Every entry in this file is a machine-learned estimate of what the listed functional would return, not a calculated or measured result. Some random noise has been added.

Within ML-estimated r2SCAN, the minimum segregation energy (interface minus semiconductor interior, at the most favourable site) for Bi occupying one Si site placed at the RhGe-on-Si(001) interface (remark: an idealized interface) comes to -1.47 eV.
When a layer of Ag(001) on a substrate of B-type pentoxide-type Nb2O5(111) with S at 0.42 monolayer coverage sandwiched between them (remark: not checked against measurements) is treated with ML-estimated r2SCAN, the interfacial work of separation (both surfaces relaxed, impurity retained by the one that binds it more strongly) is 0.2 J/m2.
We report the ML-estimated HSE06 trapping energy (energy released when the neutral cluster binds one more neutral interstitial) for the complex formed when Co at an interstitial site joins a vacancy whose nearest neighbours include one Se in Ge (Fd-3m) as about 3.12 eV.
Evaluating the binding energy for the first-neighbour pair formed by the C interstitial and the Se_O substitutional defect in CeO2 (remark: all defects neutral) with ML-estimated HSE06 gives 0.7 eV.
For Cl occupying one O site in the first coordination shell of substitutional Zr on the N site in Si2N2O (Cmc21), ML-estimated HSE06 gives the neutral-state binding energy as 4.3 eV.
The ML-estimated r2SCAN+rVV10 result for the work of separation (relaxed, with the impurity staying on whichever surface gives the lower energy) of Hf(0001) on Hf-ended aluminium diboride-type HfB2(0001) with O impurities at 1.2e15 cm⁻² where the two meet (remark: this method has passed no lab check, and failed one on pairs that react) is 2.3 J/m2.
Within the ML-estimated r2SCAN+rVV10 approximation, the relaxed work of separation (cost per unit area of detaching the film, with the impurity on the more favourable face) for Pd(111)/HfO2(111) (baddeleyite structure) with 7.2e14 B atoms per square centimetre between film and substrate (remark: this method failed a lab check: a work of adhesion's change between two substrates) takes the value 1.0 J/m2.
In this work, the neutral complex binding energy for the Al interstitial with As on the N sublattice as its nearest neighbour in GaN (P63mc) at the ML-estimated HSE06 level is 0.39 eV.
The ML-estimated r2SCAN segregation energy (minimum dopant energy over interface sites minus its energy within the semiconductor) for Ni3B on Si(110) with B on a host lattice site at the interface (remark: an idealized interface) is -0.74 eV.
Entry for one B atom in place of a host Si atom in the interfacial region of Lu/SiGe(110) (remark: an idealized interface): ML-estimated r2SCAN segregation energy (energy change on moving the dopant from inside the semiconductor to its most stable interface site) = -1.3 eV.
At the ML-estimated r2SCAN level, the bulk-to-interface segregation energy for P substituting for Si at the interface that Si(111) forms with LaGe (remark: an idealized interface) is -1.86 eV.
Checked the ML-estimated r2SCAN+rVV10 work of separation (relaxed separated slabs minus the joined interface, per unit area, with the impurity on its preferred side) for the Al3Sc(111)/YOF(0001) (rhombohedral oxyfluoride structure) junction incorporating 3.5 H atoms per square nanometre (remark: this method failed a lab check: a work of adhesion's change between two substrates) and got 0.4 J/m2.
System: a defect pair in zinc-blende BAs with Se at a site normally held by As next to an interstitial Ti atom; functional: ML-estimated HSE06; defect binding energy (pair and separate parts all uncharged, positive means bound): 0.30 eV.
In the ML-estimated r2SCAN description of a single Ni interstitial at the plane of contact between amorphous Dy2O3 and SiGe(001) (remark: an idealized interface; a learned potential made the glass), the segregation energy (negative when the best interface site is more stable than a site inside the semiconductor) is -0.4 eV.
In ML-estimated r2SCAN, the segregation energy (minimum dopant energy over interface sites minus its energy within the semiconductor) associated with Te on a host lattice site located at the Si(001)/amorphous Ho2Si2O7 boundary (remark: an idealized interface; a learned potential made the glass) is -1.6 eV.
Q: What is the ML-estimated HSE06 complex binding energy (sum of the two neutral formation energies minus that of the neutral pair) for the nearest-neighbour pair of a single Zr interstitial and Ag on the Ge sublattice in Ge? A: 2.3 eV.
When Nb3Ge (A15) on Si(001) with the S-on-Si substitution at the interface (remark: an idealized interface) is treated with ML-estimated r2SCAN, the segregation energy (final minus initial energy as the dopant leaves the semiconductor interior for the best interface site) is -2.4 eV.
